a-SiO₂/a-HfO₂ interface with Gd–Zr oxide interlayer (cation ratio 50:50, total cation dose 10.9×10¹⁴ cm⁻²) by ML-r²SCAN (remark: a learned potential made the glass; this method failed a lab check; the HfO2 is largely crystalline) => threshold voltage shift -0.257 V
a-SiO₂/a-HfO₂ interface with Th–Nb oxide interlayer (cation ratio 75:25) by ML-r²SCAN (remark: a learned potential made the glass; this method failed a lab check; the HfO2 is largely crystalline) => threshold voltage shift -0.289 V
amorphous SiO2/HfO2 with an oxide layer of 50% Mo and 50% Tm by ML-r²SCAN (remark: a learned potential made the glass; this method failed a lab check; the HfO2 is largely crystalline) => threshold voltage shift -0.130 V
a-SiO₂/a-HfO₂ interface with Be–Tm oxide interlayer (cation ratio 50:50) by ML-r²SCAN (remark: a learned potential made the glass; this method failed a lab check; the HfO2 is largely crystalline) => threshold voltage shift -0.133 V
a-SiO₂/SrO_x/a-HfO₂ (10.9×10¹⁴ Sr atoms/cm² in the interlayer) by ML-r²SCAN (remark: a learned potential made the glass; this method failed a lab check; the HfO2 is largely crystalline) => threshold voltage shift -1.148 V
a-SiO₂/a-HfO₂ interface with Ce–Be oxide interlayer (cation ratio 75:25) by ML-r²SCAN (remark: a learned potential made the glass; this method failed a lab check; the HfO2 is largely crystalline) => threshold voltage shift -0.424 V
a-SiO₂/a-HfO₂ interface with Y–Eu oxide interlayer (cation ratio 75:25) by ML-r²SCAN (remark: a learned potential made the glass; this method failed a lab check; the HfO2 is largely crystalline) => threshold voltage shift -0.406 V
a-SiO₂/BO_x/a-HfO₂ (3.6×10¹⁴ B atoms/cm² in the interlayer) by ML-r²SCAN (remark: a learned potential made the glass; this method failed a lab check; the HfO2 is largely crystalline) => threshold voltage shift -0.140 V
a-SiO₂/a-HfO₂ interface with Y–Sm oxide interlayer (cation ratio 75:25) by ML-r²SCAN (remark: a learned potential made the glass; this method failed a lab check; the HfO2 is largely crystalline) => threshold voltage shift -0.420 V
amorphous SiO₂/HfO₂ with a dipole layer of Al oxide by ML-r²SCAN (remark: a learned potential made the glass; this method failed a lab check; the HfO2 is largely crystalline) => threshold voltage shift 0.200 V
a-SiO₂/a-HfO₂ interface with Ac–Sm oxide interlayer (cation ratio 50:50) by ML-r²SCAN (remark: a learned potential made the glass; this method failed a lab check; the HfO2 is largely crystalline) => threshold voltage shift -0.558 V
a-SiO₂/a-HfO₂ interface with P–Sn oxide interlayer (cation ratio 75:25) by ML-r²SCAN (remark: a learned potential made the glass; this method failed a lab check; the HfO2 is largely crystalline) => threshold voltage shift -0.425 V
a-SiO₂/a-HfO₂ interface with Lu–Yb oxide interlayer (cation ratio 75:25) by ML-r²SCAN (remark: a learned potential made the glass; this method failed a lab check; the HfO2 is largely crystalline) => threshold voltage shift -0.256 V
a-SiO₂/UO_x/a-HfO₂ (3.6×10¹⁴ U atoms/cm² in the interlayer) by ML-r²SCAN (remark: a learned potential made the glass; this method failed a lab check; the HfO2 is largely crystalline) => threshold voltage shift -0.257 V
a-SiO₂/a-HfO₂ interface with Tb–Ti oxide interlayer (cation ratio 75:25) by ML-r²SCAN (remark: a learned potential made the glass; this method failed a lab check; the HfO2 is largely crystalline) => threshold voltage shift -0.299 V
a-SiO₂/a-HfO₂ interface with Tc–Te oxide interlayer (cation ratio 75:25) by ML-r²SCAN (remark: a learned potential made the glass; this method failed a lab check; the HfO2 is largely crystalline) => threshold voltage shift -0.336 V
a-SiO₂/a-HfO₂ interface with Te–Ca oxide interlayer (cation ratio 75:25) by ML-r²SCAN (remark: a learned potential made the glass; this method failed a lab check; the HfO2 is largely crystalline) => threshold voltage shift -0.814 V
amorphous SiO2/HfO2 with an oxide layer of 75% Ti and 25% Ba by ML-r²SCAN (remark: a learned potential made the glass; this method failed a lab check; the HfO2 is largely crystalline) => threshold voltage shift -0.495 V
a-SiO₂/a-HfO₂ interface with Li–Ag oxide interlayer (cation ratio 75:25) by ML-r²SCAN (remark: a learned potential made the glass; this method failed a lab check; the HfO2 is largely crystalline) => threshold voltage shift -1.050 V
a-SiO₂/a-HfO₂ interface with Ta–Sr oxide interlayer (cation ratio 50:50, total cation dose 10.9×10¹⁴ cm⁻²) by ML-r²SCAN (remark: a learned potential made the glass; this method failed a lab check; the HfO2 is largely crystalline) => threshold voltage shift -0.656 V
a-SiO₂/a-HfO₂ interface with Ba–Ag oxide interlayer (cation ratio 75:25) by ML-r²SCAN (remark: a learned potential made the glass; this method failed a lab check; the HfO2 is largely crystalline) => threshold voltage shift -1.344 V
a-SiO₂/a-HfO₂ interface with Y–Yb oxide interlayer (cation ratio 75:25) by ML-r²SCAN (remark: a learned potential made the glass; this method failed a lab check; the HfO2 is largely crystalline) => threshold voltage shift -0.365 V
a-SiO₂/a-HfO₂ interface with Ho–Ra oxide interlayer (cation ratio 50:50) by ML-r²SCAN (remark: a learned potential made the glass; this method failed a lab check; the HfO2 is largely crystalline) => threshold voltage shift -0.738 V
a-SiO₂/a-HfO₂ interface with W–V oxide interlayer (cation ratio 50:50) by ML-r²SCAN (remark: a learned potential made the glass; this method failed a lab check; the HfO2 is largely crystalline) => threshold voltage shift -0.221 V